Rough figures, taken from calculations and perturbed at random.

When Mg replacing Ge or Si at the interface between Si₀.₅Ge₀.₅ and the Si(110) substrate (at a coverage of 1.19 × 10¹⁴ atoms cm⁻²) (remark: another sort of site lies lower; the alloy is an ordered stand-in) is treated with approximate HSE, the energy change on moving the impurity from bulk silicon to the interface is about -0.61 eV.
The entry for the 2D heterostructure MoO₃/HfSe₃ (remark: unreliable, as it has next to no gap) records the approximate r2SCAN+rVV10 with HSE06 band edges Ec(MoO₃) - Ec(HfSe₃) as about -1.24 eV.
What does approximate PBE0 give for the (+1/+3) transition level above the valence band of the Sn_Ga–N_O center in ZnGaInO₄ (P2/m, chemically ordered alloy) (remark: the host may rearrange around N_O–Sn_Ga(+3))? 0.85 eV.
Going by approximate HSE, the 3D migration barrier for vacancy-mediated N diffusion on the O sublattice in zircon-type ZrSiO₄ (q=-1) (remark: At the highest saddle the closed shell isn't the lowest electronic state) should be 3.86 eV.
Question: For a film of anti-bixbyite Mg₃P₂(100) on orthorhombic OsAs₂(101), what is the work of separation per unit area in approximate r2SCAN+rVV10? Answer: about 1.85 J m⁻².
Our approximate r²SCAN estimate of the 3D migration barrier for interstitial Pd (Pdᵢ) diffusion in zinc-blende GaAs (q=0) is 0.06 eV.
The short answer is that the approximate r²SCAN (-2/-1) double acceptor level above the valence band for the N_O–Al_Si center in hafnon (HfSiO₄) is about 2.40 eV.
Within approximate HSE06+SOC, the Ev(AlAs₀.₇₅P₀.₂₅) - Ev(Al₀.₅Ga₀.₅As₀.₅P₀.₅) for the junction between AlAs₁₋ₓPₓ (x = 0.25) and Al₀.₅Ga₀.₅As₀.₅P₀.₅, (001) orientation, at the in-plane lattice constant of GaP comes to about -0.5 eV.
System: Zn migration by the interstitial mechanism in C (Fd-3m, diamond-cubic, charge +2); functional: approximate HSE; 3D migration barrier: 0.5 eV.
The short answer is that the approximate HSE pair binding energy (neutral defects, > 0 is attractive) for the Hᵢ–Ca_Ga center in beta-Ga₂O₃ (C2/m) is about 4.89 eV.
Estimated pair binding energy (neutral defects, > 0 is attractive) for the V_O–Ga_Sn center in tetragonal SnO (approximate HSE): 0.24 eV.
In approximate HSE, the pair binding energy (neutral defects, > 0 is attractive) associated with the Zn_In–Sn_In center in zinc-blende InP is about 1.8 eV.
The approximate dielectric-dependent hybrid+SOC functional places the Ec(La₀.₅Y₀.₅GaO₃) - Ec(NaTaO₃) for the junction between NaTaO₃ and LaₓY₁₋ₓGaO₃ (x = 0.5), (001) orientation, at the in-plane lattice constant of SrTiO₃ (remark: this method failed a lab check: barrier for electrons) at about 1.57 eV.
With the approximate PBE0 functional, the pair binding energy ((La_Al-Zr_Al)⁺² from La_Al⁺¹ + Zr_Al⁺¹, > 0 is attractive) for the Zr_Al–La_Al center in sapphire (Al₂O₃) works out to 0.4 eV.
We report the approximate PBE0 pair binding energy ((La_Zr-V_O)⁺¹ from La_Zr⁻¹ + V_O⁺², > 0 is attractive) for La on Zr's site next to a vacancy of O in HfZrO4 (Pc, an ordered alloy) as 1.3 eV.
In approximate HSE, the pair binding energy (neutral defects, > 0 is attractive) associated with the Sn_In–C_O center in bixbyite In₂O₃ (Ia-3) is 0.0 eV.
The entry for interstitial Fe (Feᵢ) diffusion in bixbyite In₂O₃ (q=+2, unpaired electrons: 4) records the approximate r²SCAN 3D migration barrier as 0.61 eV.
